Rough figures, taken from calculations and perturbed at random

{"formula": "beta-Ga2O3", "sg": "C2/m", "case": "Cl on O's site next to N on O's site", "xc": "approximate HSE06", "(+1/0) donor level above the valence band [eV]": 2.19}
{"formula": "HZO", "sg": "Pc, monoclinic", "case": "Ta–F defect pair (Ta_Hf–F_O), an ordered alloy", "xc": "approximate HSE06", "pair binding energy (neutral defects, positive if bound) [eV]": -0.04}
{"formula": "cubic Y2O3", "sg": "Ia-3", "case": "Ca on Y's site next to F on O's site", "xc": "approximate HSE06", "remark": "a level of Ca_Y–F_O(-1) may be missing", "(0/-1) acceptor level above the valence band [eV]": 5.26}
{"formula": "alpha-alumina", "case": "vacancy–Hf defect pair (Vac_O–Hf_Al)", "xc": "approximate HSE06", "pair binding energy ((Hf_Al-Vac_O) (q = +1) from Hf_Al (q = +1) + Vac_O (q = 0), positive if bound) [eV]": 0.08}
{"formula": "zinc-blende AlAs", "sg": "F-43m", "case": "Be on Al's site next to O on As's site", "xc": "approximate HSE06", "pair binding energy (E_F = E_v + E_g/2, positive if bound) [eV]": 0.68}
{"formula": "4H-silicon carbide", "sg": "P6_3mc, hexagonal", "case": "vacancy–Si defect pair (Vac_C–Si_C)", "xc": "approximate HSE06", "remark": "Si_C–v_C can rearrange into a lower defect", "(+1/0) donor level above the valence band [eV]": 1.26}
{"formula": "zircon-type ZrSiO4", "case": "interstitial Mn diffusion, net charge 0, unpaired electrons: 3", "xc": "approximate HSE06", "[0 0 1] migration barrier [eV]": 0.27}
{"formula": "gallium arsenide", "case": "vacancy–Te defect pair (Vac_Ga–Te_As)", "xc": "approximate HSE06", "(-1/-2) double acceptor level above the valence band [eV]": 0.3}